Rough figures, taken from calculations and perturbed at random

approximate HSE06 gives a vacancy on the Si sublattice next to H at an interstitial site in zinc-blende SiGe in F-43m (an ordered alloy) a binding energy (positive if they attract) (Fermi level at the conduction band's bottom) of 1.83 eV.

approximate HSE06 predicts that a single Si atom replacing Al and a single N atom replacing O side by side in rhombohedral perovskite LaAlO3 has a binding energy of the complex formed via N_O(+3) + Si_Al(+1) → N_O–Si_Al(+4) of -0.34 eV.

approximate HSE06 predicts that N on O's site next to Ti on Hf's site in polar orthorhombic HfO2 has a -2/-3 thermodynamic level (from VBM) of 5.37 eV.

approximate HSE06 predicts that a complex of substitutional C on the N site and the Ca_Ga substitutional defect at nearest-neighbour separation in wurtzite GaN in P63mc has a reaction energy gain for C_N(-1) + Ca_Ga(-1) → C_N–Ca_Ga(-2) of -0.86 eV.

approximate r2SCAN gives the +4 state of Zr atom at an interstitial site in Y2O3 (bixbyite) (remark: r2SCAN's barrier changed by -0.51 eV from the smaller supercell to the larger, so it may not be converged in the cell's size; In r2SCAN a form with the displaced host atom further from the guest, or the host further rearranged, lies up to 0.5 eV below the lowest compact form) a migration enthalpy (in all three dimensions) of 1.71 eV.

approximate r2SCAN predicts that Sc_Ga–V_Ga pair in charge state -3 in β-Ga2O3 (remark: r2SCAN's barrier changed by -0.47 eV from the smaller supercell to the larger, so it may not be converged in the cell's size) has an energy barrier for diffusion (excluding formation) (along [0 1 0]) of 1.71 eV.

approximate HSE06 predicts that a complex of tin substituting for silicon and interstitial lithium in α-quartz SiO2 in P3221 has a thermodynamic charge transition level (+1/0) from the valence band of 4.9 eV.

approximate HSE06 gives a nearest-neighbor pair of a Mg atom occupying a Zr site and Hf at a Zr site in monoclinic ZrO2 a binding energy of the 0 complex of 0.09 eV.

approximate r2SCAN gives H migration by the interstitial mechanism in TiSi2 in Fddd (C54) a migration barrier (along [1 1 0]) of 0.46 eV.

approximate r2SCAN predicts that H on interstitial sites in Pt in Fm-3m (fcc) has a kinetic barrier to long-range diffusion (in all three dimensions) of 0.18 eV.

approximate r2SCAN gives Ca in interstitial configuration carrying total charge +2 in zinc-blende AlAs a migration barrier (in all three dimensions) of 1.14 eV.

approximate HSE06 gives La on Zr's site next to N on O's site in zircon, ZrSiO4 a transition level for -1/-2 relative to the VBM of 2.73 eV.